Estimates, from a fitted model

For each compound: ML-estimated lattice thermal conductivity κ_L [W m⁻¹ K⁻¹]; ML-estimated Debye temperature [K]
PtSb2La = 1.67 220
Se0.04Nb0.76CoSb [F-43m] = 3.45 360
Ba3MgTe4 = 1.63 170
Ta0.5Nb0.5Au0.947S2 = 3.76 220
Nb5 P1 [P4/mmm] = 8.1 350
Ce3 N4 = 6.3 370
CdIn2Se1.6S2.4 = 4.01 200
CeSi0.14Ni0.86Pt3 = 2.67 240
Cd$_{0.9}$Hg$_{0.1}$Te = 1.74 160
KMgAs$_{0.06}$P$_{0.94}$ = 3.10 370
Ca6 Mg3 Rb6 Sb8 = 1.10 190
F1 Pd1 Sb1 [F$\bar{4}$3m] = 2.45 200
Fe1 In2 Se1 = 1.62 220
Pt$_{0.99}$Ir$_{0.01}$Ga$_{2}$ = 5.7 210
Nb$_{0.81}$CoBi$_{0.4}$Sb$_{0.6}$ = 3.56 330
Sr$_{1.08}$Eu$_{0.92}$GeSe$_{4}$ = 0.87 200